A fitted model's guesses for possibly hypothetical materials (not calculations).

Formula	Space group	Theory	Surface energy [J/m²]
Tb2Ru5Ge2 (001) surface	#123	ML-r²SCAN	1.34